# Surrogate-model predictions for materials that may not exist (not simulated directly)

According to ML-r2SCAN meta-GGA, Hf₅O₉S (P2₁/c, #14) has a vibrational free energy (1000 K) of -224 meV/atom.